Estimates, from a fitted model

For each compound: ML-estimated thermal conductivity λ [W/(m K)]; ML-estimated highest optical phonon frequency [cm^-1]; ML-estimated Young's modulus [GPa]; ML-estimated fusion temperature [K]; ML-estimated enthalpy of formation [eV atom⁻¹]
BiNdSe | 10.7, 165, 84, 1647, -1.46
La4Mo3S12 | 1.74, 415, 95, 1674, -1.66
CsTbV4O12 | 2.18, 1008, 64, 1360, -2.67
Fe2As2O7 | 3.82, 935, 105, 1263, -1.52
ordered Hg0.5Mg0.5O | 6.9, 678, 97, 1520, -1.74
Cu3SiP7 | 3.88, 535, 139, 1186, -0.22
RbCo3F10 | 2.23, 623, 60, 921, -2.32
NiAs3 [Im-3, no. 204] | 16.1, 288, 141, 1011, -0.20
Sc0.93Yb0.07BO3 | 14.3, 1325, 202, 1958, -3.36
GaNiSb | 39.5, 203, 109, 1112, -0.35
CoSF | 5.1, 539, 110, 1153, -1.31
DyBiTe2 | 7.2, 122, 59, 1410, -1.01
Ga0.25Ge0.75V4S8 | 2.25, 458, 102, 1567, -1.01
Mo3O12Yb2 | 3.12, 987, 92, 1533, -2.63
Rb4PbCl6 | 0.473, 189, 18.1, 841, -1.92
Mn2Sb2S3O2 | 1.78, 528, 58, 1095, -1.02
NiMnAs | 7.7, 276, 121, 1181, -0.36
Rb0.1953K0.7347Mo3Se3 | 1.54, 325, 46.4, 1287, -0.76
Ce3Mn0.05Si0.95N4F [Pnma, no. 62] | 3.62, 855, 183, 2160, -2.18
HfBi | 9.5, 168, 116, 1672, -0.44
Ag5GdO4 [Pbca, no. 61] | 1.06, 536, 59, 1242, -1.06
Ca4GdLa3O10 | 1.41, 618, 147, 2192, -3.55
Sm3TbCl3Br9 | 0.52, 241, 33.7, 901, -2.32
Cd0.35Mg0.65Te [F-43m] | 2.22, 263, 34.2, 1273, -0.85
Ag3Se0.05S0.95Br | 0.282, 279, 29.2, 882, -0.24
In2Se1.6Te1.4 | 0.92, 227, 31.5, 1046, -0.54
AsCu2Se4 | 1.31, 269, 39.5, 668, -0.14
Ba0.06Ga0.94Co2Se3 | 2.51, 294, 73, 1196, -0.53
Tl0.4K0.6SbS2 | 0.82, 328, 25.9, 762, -0.60
CuErSe2 | 1.40, 208, 72, 1472, -1.37
NaTe2 | 0.77, 175, 23.1, 679, -0.51
SrCoF5 | 1.86, 622, 66, 1046, -3.03